Machine-learning estimates, not calculations

Fm-3m NbC(100) on I41/amd Mo2N(001)
functional: ML-predicted r²SCAN+rVV10
work of separation W_sep: 2.63 J m-2

bcc Mo(100)/cubic CoSi2(111) interface
functional: ML-predicted r²SCAN+rVV10
work of separation W_sep: 4.6 J m-2

tetragonal PrOCl(001)/tetragonal Cu2ZnSiTe4(001) interface
functional: ML-predicted r²SCAN+rVV10
work of separation W_sep: 0.4 J m-2

antifluorite Mg2Si(110)/cubic InAs(110) interface
functional: ML-predicted r²SCAN+rVV10
work of separation W_sep: 1.66 J m-2

tetragonal HfSiS(001)/ferroelectric orthorhombic HfO2(110) interface
functional: ML-predicted r²SCAN+rVV10
remark: this method failed a lab check: work of separation
work of separation W_sep: 0.54 J m-2

tetragonal Hf2Si(001)/orthorhombic BaCl2(100) interface
functional: ML-predicted r²SCAN+rVV10
remark: this method failed a lab check: work of separation
work of separation W_sep: 0.92 J m-2

cubic VN(100)/bcc W(110) interface
functional: ML-predicted r²SCAN+rVV10
work of separation W_sep: 3 J m-2

Fm-3m Pt(110) on P63/mmc Nb2AlC(0001)
functional: ML-predicted r²SCAN+rVV10
work of separation W_sep: 6.16 J m-2

MoSi2-type TaNi2(110)/orthorhombic HfTe5(010) interface
functional: ML-predicted r²SCAN+rVV10
work of separation W_sep: 1.59 J m-2

B2 PrMg(100)/D022 NbGa3(101) interface
functional: ML-predicted r²SCAN+rVV10
work of separation W_sep: 2.87 J m-2

Pm-3m ZrRh3(110) on P-3m1 Sc2C(0001)
functional: ML-predicted r²SCAN+rVV10
work of separation W_sep: 3.93 J m-2

cubic InP(110)/cubic Ge(100) interface
functional: ML-predicted r²SCAN+rVV10
work of separation W_sep: 1.29 J m-2

tetragonal Sn(100)/TiSi2(111) [Fddd] interface
functional: ML-predicted r²SCAN+rVV10
work of separation W_sep: 1.26 J m-2

orthorhombic YCuS2(100)/cubic PbTe(111) interface
functional: ML-predicted r²SCAN+rVV10
work of separation W_sep: 0.37 J m-2

Pnnm PtGe2(010) on P63/mmc Ti3Al(0001)
functional: ML-predicted r²SCAN+rVV10
work of separation W_sep: 3.21 J m-2

grossite CaAl4O7(110)/orthorhombic BaCu2Se2(001) interface
functional: ML-predicted r²SCAN+rVV10
work of separation W_sep: 1.4 J m-2

cubic Nb3Ge(111)/rhombohedral Sb2Te2Se(0001) interface
functional: ML-predicted r²SCAN+rVV10
remark: this method failed a lab check: work of separation
work of separation W_sep: 2.38 J m-2

tetragonal CoPt(100)/tetragonal CuGaS2(110) interface
functional: ML-predicted r²SCAN+rVV10
remark: this method failed a lab check: work of separation
work of separation W_sep: 2.32 J m-2

antifluorite Na2Te(111)/orthorhombic BaI2(001) interface
functional: ML-predicted r²SCAN+rVV10
work of separation W_sep: 0.38 J m-2

orthorhombic SrSn(010)/orthorhombic SrCaGe(100) interface
functional: ML-predicted r²SCAN+rVV10
remark: this method failed a lab check: work of separation
work of separation W_sep: 0.88 J m-2

orthorhombic NiGe(001)/rhombohedral B(01-12) interface
functional: ML-predicted r²SCAN+rVV10
remark: this method failed a lab check: work of separation
work of separation W_sep: 2.67 J m-2

F-43m InP(111)A on R-3m RbLuSe2(0001)
functional: ML-predicted r²SCAN+rVV10
work of separation W_sep: 0.31 J m-2

cubic Fe(110)/hexagonal BaAg5(0001) interface
functional: ML-predicted r²SCAN+rVV10
work of separation W_sep: 2.47 J m-2

I4/mcm Mo5Ge3(100) on I4/mcm Co2B(101)
functional: ML-predicted r²SCAN+rVV10
work of separation W_sep: 3.02 J m-2

hexagonal Tc(10-10)/orthorhombic Pd7Se4(100) interface
functional: ML-predicted r²SCAN+rVV10
work of separation W_sep: 3.39 J m-2

palmierite-type Ba3V2O8(01-12)/cubic CuBr(110) interface
functional: ML-predicted r²SCAN+rVV10
work of separation W_sep: 0.63 J m-2

Pnma Co2Si(100) on Im-3m Ta(100)
functional: ML-predicted r²SCAN+rVV10
work of separation W_sep: 6.05 J m-2

orthorhombic Pt3Ge2(100)/tetragonal Ti3Ge(110) interface
functional: ML-predicted r²SCAN+rVV10
work of separation W_sep: 3.58 J m-2

β-Mo2N(001)/orthorhombic SiSe2(010) interface
functional: ML-predicted r²SCAN+rVV10
remark: this method failed a lab check: work of separation
work of separation W_sep: 1.78 J m-2

antiperovskite Sr3BiN(110)/monoclinic InTaO4(110) interface
functional: ML-predicted r²SCAN+rVV10
work of separation W_sep: 2 J m-2

orthorhombic Pd7Se4(110)/orthorhombic KCuO2(110) interface
functional: ML-predicted r²SCAN+rVV10
remark: this method failed a lab check: work of separation
work of separation W_sep: 0.88 J m-2

spinel MgIn2S4(100)/stannite Ag2ZnSnS4(001) interface
functional: ML-predicted r²SCAN+rVV10
work of separation W_sep: 0.52 J m-2